Neural-network predictions for real and hypothetical materials (not simulated directly).

[ML-r²SCAN] orthorhombic VRhPt2 (Ama2, orthorhombic), (100) surface: surface formation energy = 2.16 J m⁻²
[ML-r²SCAN] rhombohedral HfOs2Hg9 (R-3m, rhombohedral): estimated VBM–CBM gap = 0.00 eV
[ML-r²SCAN] largely disordered ScLu electrode on a-HfSiO4, interfacial oxygen 7 nm⁻² (remark: a learned potential made the glass; this method failed a lab check): WF_eff = 3.58 eV
[ML-r²SCAN+rVV10] a-Zn34.2B12.6O53.2 (remark: a learned potential made the glass): formation energy per atom = -1.87 eV/atom
[ML-r²SCAN] changchengite (BiIrS), (210) surface: ionisation energy = 4.70 eV
[ML-r²SCAN, quasi-harmonic to first order] C15 YNi2: αV/3 at 300 K (r2SCAN) = 12.5 ×10⁻⁶ K⁻¹
[ML-r²SCAN] La12Y6Zn3In11 (Cmmm): formation energy from the elements = -0.52 eV/atom
[ML-r²SCAN] Pd9Ge (Cmmm): modulus of rigidity (G) = 41.0 GPa
[ML-r²SCAN+rVV10] amorphous antimony-sulfur (36 at.% Sb and 64 at.% S) (remark: a learned potential made the glass): Young's modulus of elasticity = 19.7 GPa
[ML-HSE] triclinic CsAlV2O7 (P-1, triclinic): estimated VBM–CBM gap = 4.55 eV
[ML-r²SCAN] orthorhombic Sr3AgHClF3 (Imm2, orthorhombic): modulus of rigidity (G) = 18.3 GPa
[ML-r²SCAN+rVV10 with HSE06 band edges] silicon carbide (10−10) (4H type) with an iron(110) overlayer: ΦBn = 1.52 eV
[ML-r²SCAN with HSE06's shift] a-P16.8Zr8.2La6.6O68.4 (remark: a learned potential made the glass; this method failed a lab check): estimated optical gap E_opt from Tauc extrapolation = 5.93 eV
[ML-HSE] CaSn(CO3)2 (P21/c): estimated VBM–CBM gap = 4.96 eV
[ML-r²SCAN+U] tetragonal Rb2CoF4 (I4/mmm, tetragonal), (101) surface, from the bulk band edges: ionisation energy = 4.63 eV
[ML-r²SCAN] monoclinic YSc3Cr4C6 (C2/m, monoclinic) (remark: without LO-TO splitting): highest-frequency Γ mode without LO–TO splitting = 781 cm⁻¹
[ML-r²SCAN] RbTlHgGeF6 (C2/m): estimated VBM–CBM gap = 2.83 eV
[ML-r²SCAN] cubic Mg8Ti5Mn3Co8Ge8 (I-43m, cubic): modulus of rigidity (G) = 69 GPa
[ML-r²SCAN] Sc2Ru3Ir (R-3m), (20-25) surface: surface formation energy = 2.35 J m⁻²
[ML-r²SCAN+rVV10] Dy2Ta2W3Sb2 (P-3m1), (10-10) surface: surface formation energy = 1.91 J m⁻²
[ML-r²SCAN+rVV10] Pm-3m PrHg(100) on P63mc AlN(10-10) (remark: this method failed a lab check): work of separation = 2.13 J m⁻²
[ML-r²SCAN] tetragonal Cr2RhPt (I-4m2, tetragonal), (110) surface: workfunction = 4.30 eV
[ML-r²SCAN+rVV10 with HSE06 band edges] ML gallium(II) sulfide/zirconium silicon sulfide interface (remark: this method failed a lab check): ΦBn = 1.28 eV
[ML-r²SCAN] tetragonal Mn13Si3 (P4mm, tetragonal): intraband plasma frequency = 2.21 eV
[ML-r²SCAN] orthorhombic CaIrHf2 (Cmcm, orthorhombic): estimated VBM–CBM gap = 0.00 eV
[ML-r²SCAN+rVV10] amorphous Y76Al24 oxide (remark: a learned potential made the glass): mass density (ρ) = 4.75 g/cm^3
[ML-r²SCAN+rVV10] Immm Na2PtO2(001) grown on Pmn21 copper zinc silicon sulfide (010) (remark: this method failed a lab check): work of separation = 0.45 J m⁻²
[ML-r²SCAN] a-Y18.6Si9.9Al9.5O62 (remark: a learned potential made the glass): formation energy per atom = -3.43 eV/atom
[ML-r²SCAN] cubic Nb3Ca (Pm-3n, cubic), V_Nb^{×} defect, Nb-rich: ΔEf = 1.86 eV
[ML-r²SCAN] monoclinic Ti4AlSn (C2/m, monoclinic): intraband plasma frequency = 2.76 eV
[ML-r²SCAN] crystalline RuW electrode on a-Al2O3, interfacial oxygen 7 nm⁻² (remark: a learned potential made the glass; this method failed a lab check): WF_eff = 5.29 eV
[ML-r²SCAN with hybrid band edges] amorphous Dy0.8Si0.2O1.6 on monolayer MoS2 (remark: a learned potential made the glass; this method failed a lab check; 4f levels left out): conduction-band edge of Dy0.8Si0.2O1.6 above that of MoS2 = 3.40 eV